* FeIrAs$_2$ (space group P$\bar{3}$m1): ML-DFT-r2SCAN hydrostatic bulk modulus 136 GPa
* Al$_x$Ga$_{1-x}$N (x = 0.5)/In$_{0.0625}$Al$_{0.4375}$Ga$_{0.5}$N, pseudomorphic on AlN(0001): ML-HSE06 with spin–orbit coupling estimated first layer's gap 4.40 eV